Predictions of a model fitted to DFT.

* V2GaC (0001) covered by ZrSe2 (0001): ML-r²SCAN+rVV10 (remark: this method failed a lab check) work of separation 2.1 J/m²
* Cu (111) covered by LaNi2 (100), fit 2: ML-r²SCAN+rVV10 (remark: this method failed a lab check) work of separation 2.7 J/m²
* Sc2O3 (110) covered by BaPd (010): ML-r²SCAN+rVV10 (remark: this method failed a lab check) work of separation 0.8 J/m²
* Ta2C (10-10) covered by BaPd (010): ML-r²SCAN+rVV10 (remark: this method failed a lab check) work of separation 2.1 J/m²
* Cu2O (110) covered by BaO (100): ML-r²SCAN+rVV10 (remark: this method failed a lab check) work of separation 1.6 J/m²
* ThIr5 (0001) covered by Ag (100): ML-r²SCAN+rVV10 (remark: this method failed a lab check) work of separation 3.2 J/m²
* P63/mmc Hf3Al3C5(0001) on Pm-3n Nb3Au(111): ML-r²SCAN+rVV10 (remark: this method failed a lab check) work of separation 3.6 J/m²
* PtGeSe (010) covered by InP (100): ML-r²SCAN+rVV10 (remark: this method failed a lab check) work of separation 1.1 J/m²
* R-3m KNdS2(10-14) on Fm-3m PbS(111): ML-r²SCAN+rVV10 (remark: this method failed a lab check) work of separation 0.5 J/m²
* rhombohedral LaAlO3 (11-20) covered by AgCoO2 (10-10): ML-r²SCAN+rVV10 (remark: this method failed a lab check) work of separation 1.1 J/m²
* PbBr2 (101) covered by K2SO4 (100): ML-r²SCAN+rVV10 (remark: this method failed a lab check) work of separation 0.3 J/m²
* Pnma Cr3C2(001) on R-3m RbLuS2(0001): ML-r²SCAN+rVV10 (remark: this method failed a lab check) work of separation 0.4 J/m²
* BaI2 (100) covered by BaTe (100): ML-r²SCAN+rVV10 (remark: this method failed a lab check) work of separation 0.3 J/m²
* InGaZnO4 (11-20) covered by ZnSnO3 (11-20): ML-r²SCAN+rVV10 (remark: this method failed a lab check) work of separation 1.7 J/m²
* Zn2SnO4 (001) [spinel (100)] covered by TiAlN2 (110) [rock salt (100)]: ML-r²SCAN+rVV10 (remark: this method failed a lab check) work of separation 2.6 J/m²
* Pd (111) covered by Sr (0001): ML-r²SCAN+rVV10 (remark: this method failed a lab check) work of separation 3.0 J/m²
* Bi2TeO5 (100) covered by LiBr (100): ML-r²SCAN+rVV10 (remark: this method failed a lab check) work of separation 0.4 J/m²
* cubic GeTe (100) covered by InPS4 (100): ML-r²SCAN+rVV10 (remark: this method failed a lab check) work of separation 0.3 J/m²
* P4/nmm LiOH(001) on P-43m Cu3VSe4(100), fit 2: ML-r²SCAN+rVV10 (remark: this method failed a lab check) work of separation 0.5 J/m²
* HfB2 (0001) covered by Sn (110): ML-r²SCAN+rVV10 (remark: this method failed a lab check) work of separation 3.2 J/m²
* Al (100) covered by MgF2 (100): ML-r²SCAN+rVV10 (remark: this method failed a lab check) work of separation 0.5 J/m²
* Cu2SnTe3 (010) covered by Nb5Ge3 (110): ML-r²SCAN+rVV10 (remark: this method failed a lab check) work of separation 2.3 J/m²
* B4C (010) covered by ZnWO4 (010): ML-r²SCAN+rVV10 (remark: this method failed a lab check) work of separation 2.3 J/m²
* AlP (100) covered by Co2MnSi (111), fit 2: ML-r²SCAN+rVV10 (remark: this method failed a lab check) work of separation 3.5 J/m²
* PbS (110) covered by SnO (001), fit 3: ML-r²SCAN+rVV10 (remark: this method failed a lab check) work of separation 0.3 J/m²
* TiO2 (110) (P42/mnm) covered by ZrSiS (001): ML-r²SCAN+rVV10 (remark: this method failed a lab check) work of separation 0.4 J/m²
* Sb2Te3 (0001) covered by V2AlC (0001): ML-r²SCAN+rVV10 (remark: this method failed a lab check) work of separation 2.3 J/m²
* AgSe2 (100) (Pa-3) covered by Bi (0001): ML-r²SCAN+rVV10 (remark: this method failed a lab check) work of separation 0.5 J/m²
* P63/mmc Tm(10-10) on Cmcm AgCuS(110): ML-r²SCAN+rVV10 (remark: this method failed a lab check) work of separation 3.2 J/m²
* GdVO4 (110) covered by PdSb2 (110): ML-r²SCAN+rVV10 (remark: this method failed a lab check) work of separation 0.5 J/m²
* BaTiSi3O9 (0001) covered by CaO2H2 (0001): ML-r²SCAN+rVV10 (remark: this method failed a lab check) work of separation 1.1 J/m²
* MnF2 (100) covered by BP (110), fit 2: ML-r²SCAN+rVV10 (remark: this method failed a lab check) work of separation 1.3 J/m²